# Estimates from a network trained on simulations for known or invented materials (not first-principles results)

- KTl2AlF6 (space group Fm-3m): ML-r²SCAN + spin-orbit coupling conduction-band spin-splitting coefficient α 0.0000 eV Å
- cubic Tb2Dy4Ti6O21 (space group Fd-3m), at 300 kelvin: ML-r2SCAN meta-GGA mode-heat-capacity-weighted average anharmonic linewidth as a percentage of frequency 7.76
- tetragonal SrCaSc2F10 (space group I4/mmm): ML-r²SCAN shifted to the HSE06 gap photovoltaic efficiency limit of a 0.5 μm film from direct optical transitions 0.0 %
- Rb2LiRhBr6 (space group P-3m1): ML-r²SCAN+rVV10 me* along c 3.1 m₀
- La3RuCo2 (space group P4/mmm): ML-r2SCAN meta-GGA rms Fermi velocity ⟨v_F²⟩^(1/2) 4.26 ×10⁵ m/s
- Al0.625Ga0.375As0.875Sb0.125–Ge heterointerface, pseudomorphic on GaAs(001): ML-HSE06 + spin-orbit coupling estimated energy gap of Ge 0.72 eV
- CsRuSe2 (space group C2/c): ML-HSE06 hybrid DFT estimated smallest same-k valence-to-conduction gap with SOC 1.13 eV
- MnRhCoGa (space group Cm): ML-r2SCAN meta-GGA rms Fermi velocity ⟨v_F²⟩^(1/2) 3.72 ×10⁵ m/s
- Sr2Ga2Ge3 (space group Cmcm): ML-r2SCAN meta-GGA reflectivity at the bottom of the spectral dip 51.3 %
- tetragonal Ba2VO4 (space group P42/mnm): ML-r²SCAN+U phonon zero-point energy EZP 52.3 meV per atom
- orthorhombic Ir2Ge2Ga (space group Cmmm): ML-r2SCAN meta-GGA density 12.0 g cm⁻³
- Rb16Te7SeS32 (space group P21/c): ML-r²SCAN and r²SCAN+rVV10 below-bandgap Fresnel reflectance 0.128
- tetragonal TiSi2GeO8 (space group I4/mmm), at 300 kelvin: ML-r2SCAN meta-GGA coherences' conductivity κC as a percentage of total lattice thermal conductivity 3.6
- trigonal SrInGaF6 (space group P3m1), missing F atom, in the growth environment that most promotes this defect: ML-r²SCAN with HSE06 band edges (remark: further charges may be stable) ΔEf(q = +1) with the Fermi energy at the VBM -0.90 eV
- tetragonal Hg5In4Al (space group P4/mmm): ML-r2SCAN meta-GGA P-wave velocity VP 2.45 km s⁻¹
- C11F12Cl2N2OS2 (space group P-1): ML-r²SCAN + spin-orbit coupling spin-orbit-induced spin splitting in the valence band 0.00 meV